A fitted model's guesses for real and hypothetical materials

Q: What does ML-r²SCAN give for orthorhombic Ba2LaInO5 in Cmc2_1?
A: The modulus of elasticity in tension is 90 GPa.